Surrogate-model predictions for materials that may not exist (not first-principles results):

[ML-r2SCAN+rVV10] bilayer FePS3 (remark: this method failed a lab check): reversible work of separation per unit interface area = 0.269 J m-2
[ML-r2SCAN+rVV10] two-layer MnTiSe3 slab (remark: this method failed a lab check): reversible work of separation per unit interface area = 0.336 J m-2
[ML-r2SCAN+rVV10] two-layer MgNbS4 slab (remark: this method failed a lab check): reversible work of separation per unit interface area = 0.322 J m-2
[ML-r2SCAN+rVV10] two-layer ZrAsTe3 slab (remark: this method failed a lab check): reversible work of separation per unit interface area = 0.330 J m-2
[ML-r2SCAN+rVV10] two-layer Fe2Te3 slab (remark: this method failed a lab check): reversible work of separation per unit interface area = 0.374 J m-2
[ML-r2SCAN+rVV10] two-layer FeI2 slab (remark: this method failed a lab check): reversible work of separation per unit interface area = 0.216 J m-2
[ML-r2SCAN+rVV10] two-layer Sb2TeSe2 slab (remark: this method failed a lab check): reversible work of separation per unit interface area = 0.311 J m-2
[ML-r2SCAN+rVV10] bilayer Cu2Br(OH)3 (remark: this method failed a lab check): reversible work of separation per unit interface area = 0.668 J m-2
[ML-r2SCAN+rVV10] two-layer Al2S3 slab (remark: this method failed a lab check): reversible work of separation per unit interface area = 0.322 J m-2
[ML-r2SCAN+rVV10] two-layer ThSe2 slab (remark: this method failed a lab check): reversible work of separation per unit interface area = 0.309 J m-2
[ML-r2SCAN+rVV10] two-layer TaNi2TeSe slab (remark: this method failed a lab check): reversible work of separation per unit interface area = 0.366 J m-2
[ML-r2SCAN+rVV10] two-layer Cd2Ta2Se5 slab (remark: this method failed a lab check): reversible work of separation per unit interface area = 0.359 J m-2